ML estimates for known or invented materials (not simulated directly):

Task: estimate the ML-r2SCAN meta-GGA result for the interface between Mo₂C and CdS(0001).
Answer: interface energy 1.07 J/m²

Task: estimate the ML-r2SCAN meta-GGA result for the interface between Ti₃Pd₅ and InP(110).
Answer: interface energy 0.07 J/m²

Task: estimate the ML-r2SCAN meta-GGA result for the interface between ReSi and GaP(001).
Answer: interface energy 1.51 J/m²

Q: What does ML-r2SCAN meta-GGA give for the interface between TiH₂ and Ga₂AsP(001)?
A: The interface energy is 0.82 J/m².

Q: What does ML-r2SCAN meta-GGA give for the interface between Yb and 4H-SiC(0001̄)?
A: The interface energy is 1.11 J/m².

Q: What does ML-r2SCAN meta-GGA give for the interface between ZrCu₅ and GaP(110)?
A: The interface energy is 0.52 J/m².

Q: What does ML-r2SCAN meta-GGA give for the interface between NbIr and Cd₂SeTe(001)?
A: The interface energy is 0.98 J/m².

Q: What does ML-r2SCAN meta-GGA give for the interface between PtBi and AlN(0001̄)?
A: The interface energy is 2.02 J/m².